Values estimated by a neural network for known or invented materials.

[ML-r²SCAN+rVV10] monolayer h-BN on PtTe: unrelaxed work of separation = 0.3 J/m²
[ML-DFT (r2SCAN)] Ag1 Au4 Cu1 Pd2 Sc8 (Immm, No. 71): shear modulus = 38 GPa
[ML-DFT (r2SCAN)] B4 Fe4 Pr1 (P42/n, No. 86), neutral B vacancy, B-rich: formation energy = 2.1 eV
[ML-r²SCAN with HSE06 band edges] Bi2 Hf2 Pd1 Ru1 (I-42d, No. 122), Sn on the Bi site, in the growth that favours it most (remark: further charges may be stable): formation energy with Fermi level in mid gap = 0.3 eV
[ML-hybrid DFT (HSE06)] F6 K1 Np1 Rb1 (P21, No. 4): estimated band gap = 4.2 eV
[ML-r²SCAN+rVV10] Ag8 Cd4 Re1 S4 Se12 Sn3 (Cm, No. 8): shear modulus = 12 GPa
[ML-DFT (r2SCAN)] Co2 Nd1 Si2(001) (I4/mmm, No. 139): adsorption energy of S by r2SCAN = -2.9 eV
[ML-DFT (r2SCAN)] Cr2 K3 Na1 O11 W1 (P1, No. 1): formation energy = -2.2 eV/atom
[ML-r²SCAN+rVV10] C6H5N2RbO6 (C2, No. 5): estimated band gap = 2.4 eV
[ML-r²SCAN+rVV10 with HSE06 band edges] PdBi2/1L-BiOBr contact (remark: this method failed a lab check): electron barrier = -0.4 eV
[ML-hybrid DFT (HSE06)] Mg25GeSe27 (Imm2): estimated band gap = 1.4 eV
[ML-DFT (r2SCAN)] interface between IrGe and α-Ga2O3(0001): interface energy = 1.5 J/m²
[an ML model of a dielectric-dependent hybrid with spin–orbit coupling] β-Al1.5In0.5O3/β-Al0.25In0.25Ga1.5O3 on β-Al0.75Ga1.25O3(010) (remark: this method failed a lab check): electron barrier from the first layer into the second = -0.8 eV
[ML-r²SCAN, quasi-harmonic to first order] Ag1 Au9 Mg2 (P4/mmm, No. 123): mean linear thermal expansion at 300 K by r2SCAN = 18 10⁻⁶/K
[ML-DFT (r2SCAN)] Ca3 Cl18 Li5 Mn3 Pb2 (P4/mmm, No. 123): formation energy = -2.0 eV/atom
[ML-DFT (r2SCAN)] Ge2 Rb3 Te8 Tl1 Zn2 (P222, No. 16): electronic permittivity by r2SCAN = 7.4
[ML-DFT (r2SCAN)] C7 Pb1 Sn1 Ta6 Zr3 (P3m1, No. 156): estimated band gap = 0.0 eV
[ML-r²SCAN+rVV10 with HSE06 band edges] cubic Mg2Ge(110) grown on cubic LiBr(110), fit 2: valence offset (film less substrate) = 4.1 eV
[ML-DFT (r2SCAN)] Ga1 Ni6 Sc12 (Im-3, No. 204): shear modulus = 35 GPa
[ML-r²SCAN+rVV10] Cu(111) on Li3PO4(010) (lithiophosphate structure) (remark: this method failed a lab check): work of separation = 0.6 J/m²
[ML-DFT (r2SCAN)] melt-quenched amorphous (SiO2)0.775(Y2O3)0.079(MgO)0.101(La2O3)0.045 (remark: a learned potential made the glass): formation energy = -3.1 eV/atom
[ML-DFT (r2SCAN)] Mn1 Zn6(001) (Cmcm, No. 63): work function = 4.3 eV
[ML-r²SCAN+rVV10] I41/amd HfSiO4(101) on I4/mmm Cs2CN2(213) (remark: this method failed a lab check): work of separation = 1.4 J/m²
[ML-r²SCAN0] Hf3 O8 Sr2 (P21/c, No. 14): static dielectric constant = 13
[ML-r²SCAN+rVV10 with HSE06 band edges] Al1 Na1 Te2 (Pna21, No. 33), Sb on the Te site (remark: further charges may be stable): transition level above valence band (+1/0) = 0.6 eV
[ML-r²SCAN+rVV10] amorphous Zr0.85La0.1Al0.05O1.925 (remark: a learned potential made the glass): density = 5.5 g/cm³
[ML-DFT (r2SCAN)] Sc9Nb2Te13 (I-43m), (110) surface: surface energy = 0.6 J/m2
[ML-DFT (r2SCAN)] CaRu2Ge2B (P4/mmm): formation energy = -0.5 eV/atom
[ML-hybrid DFT (HSE06)] Ag3 S4 Ta1 (P-43m, No. 215), F on the S site (remark: further charges may be stable): transition level above valence band (+1/0) = 1.6 eV
[ML-hybrid DFT (HSE06)] CsRbTeSe (P3m1), (01-13) surface, from the bulk band edges: ionization potential = 3.8 eV
[ML-r²SCAN+rVV10 with HSE06 band edges] tetragonal Ba3In2O6(001) grown on tetragonal Ba3In2O6(001), fit 2: valence offset (film less substrate) = 0.0 eV
[ML-DFT (r2SCAN)] Cs2 Mn1 S2 (Ibam, No. 72), at 300 K: isotopically pure lattice thermal conductivity = 1.1 W/(m K)